Machine-learning estimates, not calculations

Within ML-estimated r2SCAN+rVV10, PtSn (101̄1) (P6₃/mmc) on top of Ag₂GeS₃ (100) (Cmc2₁) (remark: this method failed a lab check: work of separation) is found to have an ideal work of separation of 1.11 J m-2. V₃S (100) (I4̄2m) on top of MgB₂ (101̄1) (P6/mmm) was studied in ML-estimated r2SCAN+rVV10, where its ideal work of separation equals 3.28 J m-2. Ti₃InN (111) (Pm3̄m) on top of ZnGa₂O₄ (111) (Fd3̄m) was studied in ML-estimated r2SCAN+rVV10 (remark: this method failed a lab check: work of separation), where its ideal work of separation equals 3.35 J m-2. Y₆WO₁₂ (101̄1) (R3̄) on top of RbNdSe₂ (101̄4) (R3̄m) was studied in ML-estimated r2SCAN+rVV10, where its ideal work of separation equals 1.22 J m-2. Within ML-estimated r2SCAN+rVV10, LaOBr (001) (P4/nmm) on top of AgAlS₂ (101) (I4̄2d) is found to have an ideal work of separation of 0.23 J m-2. IrGe (001) (Pnma) on top of Al (110) (Fm3̄m) was studied in ML-estimated r2SCAN+rVV10, where its ideal work of separation equals 2.68 J m-2. Within ML-estimated r2SCAN+rVV10, TiAl₃ (001) (I4/mmm) on top of NdCd (100) (Pm3̄m) is found to have an ideal work of separation of 3.11 J m-2. Within ML-estimated r2SCAN+rVV10, Sr₃P₂O₈ (011̄5) (R3̄m) on top of ScN (100) (Fm3̄m) is found to have an ideal work of separation of 0.89 J m-2.